{"formula": "CaP₂Si", "sg": "P4₁2₁2", "xc": "ML-DFT-r2SCAN", "direction-averaged phonon thermal conductivity of the isotopically pure crystal at 300 K from the Boltzmann transport equation with r2SCAN [W m-1 K-1]": 2.2}
{"formula": "orthorhombic SrHfO₃(010)/hexagonal MoSe₂(0001) interface", "xc": "ML-r2SCAN+rVV10 with HSE06 band edges", "valence band offset E_v(SrHfO₃) − E_v(MoSe₂) [eV]": -1.3}
{"formula": "PRhSe", "sg": "P2₁3", "case": "(100) face", "xc": "ML-DFT-r2SCAN", "ionization energy [eV]": 5.2}
{"formula": "film of Sb(0001) on Mg-terminated cubic perovskite-type KMgF₃(001)", "xc": "ML-r2SCAN+rVV10 with HSE06 band edges", "φ_Bn [eV]": 5.3}